Surrogate-model predictions

Sn(100) on YVO4(100) (zircon structure)
functional: ML-predicted r2SCAN+rVV10
remark: this method failed a lab check: a work of adhesion's change between two substrates
W_sep: 0.43 J/m2

rhodium(001) on a Pd-terminated PdCoO2(0001) substrate
functional: ML-predicted r2SCAN+rVV10
remark: this method has passed no lab check, and failed one on pairs that react
W_sep: 4.71 J/m2

Al5C3N(0001)/tin diselenide (0001)
functional: ML-predicted r2SCAN+rVV10
W_sep: 0.38 J/m2

iridium(100)/copper(110)
functional: ML-predicted r2SCAN+rVV10
W_sep: 4.17 J/m2